compound; space group; case; theory; remark; result
Ni2Pd9Zn; P4/mmm; (115) surface; ML-r2SCAN; -; r²SCAN ΔE_ads(H) -0.6 eV
Na2Al2SiS6; Cc; -; ML-r2SCAN; -; ΔH_f -1.2 eV per atom
Cs2Si6B2AsP9; P2_1/m; -; ML-r2SCAN; -; high-frequency dielectric constant ε_∞ (r2SCAN) 7.2
Ga0.9375Al0.0625N/Al0.8125In0.1875N heterojunction grown on Mg0.25Zn0.75O(0001); -; -; ML-HSE06 with spin–orbit coupling; this method failed a lab check; valence band lineup (first layer measured from the second layer) 0.3 eV
Mg2IrB6; Pbam; -; ML-PBEsol; -; ρ(300 K) 35 μΩ·cm
ML SnO in contact with Td-WTe2; -; -; ML-r2SCAN+rVV10 with HSE06 band edges; this method failed a lab check; electron barrier height 2.5 eV
orthorhombic CaZrO3(010) with a monoclinic TaSb2(001) overlayer; -; -; ML-r2SCAN+rVV10 with HSE06 band edges; this method failed a lab check; electron barrier height 1.3 eV
Zr2Au2GeSb; I-42d; -; ML-r2SCAN; -; predicted band gap E_g 0.0 eV
ZrMnGa3; C2/m; -; ML-r2SCAN; -; predicted band gap E_g 0.0 eV
NiAlO2; C222; V_O migration, ion charge: -2, path: the easiest; ML-r2SCAN+U on a learned potential's paths; -; migration barrier 1.4 eV
La16H16Ni2O5Zn; P-1; -; ML-r2SCAN+rVV10; -; ΔH_f -1.2 eV per atom
Y2O3; Pnma; Y-site Co, in the growth that favours it most; ML-r2SCAN with HSE06 band edges; further charges may be stable; defect formation energy at mid-gap 1.5 eV